A fitted model's guesses (not first-principles results).

## La2Mg2Te5 (Pm)
ML-G0W0 with spin-orbit coupling results
estimated VBM–CBM gap: 1.28 eV

## BiCrMoO6 (Pna2_1)
ML-hybrid DFT (HSE06) results
estimated VBM–CBM gap: 2.52 eV

## Pr4TaTi4BO18 (I4_1/amd)
ML-hybrid DFT (HSE06) results
remark: 4f levels left out
estimated VBM–CBM gap: 3.97 eV

## Li3Co4O8 (R-3m)
ML-hybrid DFT (HSE06) results
estimated VBM–CBM gap: 2.62 eV